Surrogate-model predictions

Within ML-estimated hybrid DFT (HSE06), In on Ge's site next to Zn on Ge's site in diamond-cubic Ge (space group Fd-3m) is found to have an E_bind for (In_Ge-Zn_Ge)³⁻ from In_Ge¹⁻ + Zn_Ge²⁻ (positive means attraction) of -0.88 eV.
Within estimated hybrid DFT (HSE06), Ta on Ga's site next to interstitial Ni in wurtzite GaN (space group P63mc) is found to have an E_bind for (Ta_Ga-Ni_i)³⁺ from Ta_Ga²⁺ + Ni_i¹⁺ (positive means attraction) of -1.02 eV.
W on Hf's site next to interstitial Li in monoclinic HfO2 (space group P21/c) was studied in estimated hybrid DFT (HSE06), where its E_bind for (W_Hf-Li_i)²⁻ from W_Hf¹⁻ + Li_i¹⁻ (positive means attraction) equals 1.1 eV.
Within ML-predicted hybrid DFT (HSE06), the Al_B-As_B complex in zinc-blende BAs is found to have an E_bind for (Al_B-As_B)²⁺ from Al_B⁰ + As_B²⁺ (positive means attraction) of 0.03 eV.